Estimates from a network trained on simulations for known or invented materials (not first-principles results):

orthorhombic BaYb2Sc2CuO8 in Pnma
functional: ML-HSE06
estimated VBM–CBM gap: 3.7 eV

LaAgAl3 in I4mm, (100) surface
functional: ML-r2SCAN
workfunction: 3.9 eV

amorphous Hf0.8Si0.2O1.45N0.36 on monolayer MoTe2
functional: ML-r²SCAN with hybrid band edges
remark: a learned potential made the glass; this method failed a lab check
electron tunneling barrier: 1.6 eV

tetragonal V3CoNi4 in I4/mmm, (114) facet
functional: ML-RPBE
E_ads(N) from RPBE: -1.4 eV

Ge0.7Mg0.3O1.7 glass
functional: ML-r²SCAN+rVV10
remark: a learned potential made the glass
energy of formation: -2.0 eV per atom

crystalline Zr3TaN4/a-Al2O3 interface, with 7 O/nm² at the interface
functional: ML-r2SCAN
remark: a learned potential made the glass
W_sep (unrelaxed): 4.2 J/m^2

Sb(01-12) contact to WS2 monolayer
functional: ML-r²SCAN+rVV10 with HSE06 band edges
remark: this method failed a lab check
electron barrier height: 0.5 eV

triclinic Gd35BiMo6O72 in P1
functional: ML-HSE06
estimated VBM–CBM gap: 2.9 eV